Throughout this document, values are a machine-learned model's estimates of what the named functional would produce, not calculations or measurements. Some random noise has been added.

According to surrogate r2SCAN meta-GGA, the dopant segregation energy (best interface site relative to the semiconductor interior, negative if the interface is preferred) for an extra Ti atom between lattice sites at the interface between Y and Si(110) (remark: an idealized interface) equals -2.7 eV.
Using surrogate r2SCAN meta-GGA, we find that the segregation energy per atom (most stable interface position minus a position inside the semiconductor) for substitutional C at the IrSn2/Si(110) interface (remark: an idealized interface) is -1.28 eV.
For a system consisting of VGe2 (CrSi2 type) on Si(111) with one P atom in place of a host Si atom at the interface (remark: an idealized interface), the surrogate r2SCAN meta-GGA dopant segregation energy (best interface site relative to the semiconductor interior, negative if the interface is preferred) is -0.53 eV.
Surrogate r2SCAN meta-GGA energy of segregation (dopant at the optimal interface site minus dopant in the semiconductor) for the Au interstitial at the SiGe(110) face beneath a layer of RhGe (remark: an idealized interface): -2.6 eV.
The segregation energy (dopant energy at the best interface site minus that inside the semiconductor) obtained with surrogate r2SCAN meta-GGA for N substituting for Si in the interfacial region of Ta0.7Ga0.3O2.2/Si(001) (remark: an idealized interface; a learned potential made the glass) is about -1.7 eV.
The surrogate r2SCAN meta-GGA result for the minimum segregation energy (interface minus semiconductor interior, at the most favourable site) of RhSi on Si(001) with a single Cu interstitial at the interface (remark: an idealized interface) is -1.91 eV.
Surrogate r2SCAN meta-GGA | one F atom in an interstitial position at the interface of EuSi2 on Si(110) (remark: an idealized interface) | dopant segregation energy | -3.3 eV
Method: surrogate r2SCAN meta-GGA; property: dopant segregation energy; structure: an extra Na atom between lattice sites at the boundary between Si(001) and a film of HfB2 (AlB2 type) (remark: an idealized interface); value: -1.05 eV.
If surrogate r2SCAN meta-GGA is used for a substitutional Se atom at the buried interface of Os-covered Si(001) (remark: an idealized interface), the resulting minimum segregation energy (interface minus semiconductor interior, at the most favourable site) is about -2.2 eV.
For the TiSb/SiGe(001) interface with a single Al atom replacing Si (remark: an idealized interface), the bulk-to-interface segregation energy expected from surrogate r2SCAN meta-GGA is -0.90 eV.
Estimated segregation energy per atom (most stable interface position minus a position inside the semiconductor) for a single Ga atom replacing Si at the interface of Si(001) with an overlayer of V2C (remark: an idealized interface) (surrogate r2SCAN meta-GGA): -1.1 eV.
Note on an extra Hf atom between lattice sites at the SiGe(110) face beneath a layer of Er2Pt (remark: an idealized interface): interfacial segregation energy with surrogate r2SCAN meta-GGA is -2.0 eV.
The surrogate r2SCAN meta-GGA result for the solute segregation energy (energy with the dopant at its preferred interface site less that with it in the semiconductor) of an interstitial Li atom at the Si(001) face beneath a layer of Sc0.9Hf0.1O1.55 (remark: an idealized interface; a learned potential made the glass) is -2.07 eV.
At the surrogate r2SCAN meta-GGA level, the segregation energy per atom (most stable interface position minus a position inside the semiconductor) for Bi occupying one Si site at the interface of Si(001) with an overlayer of TaS2 (remark: an idealized interface) is -2.26 eV.
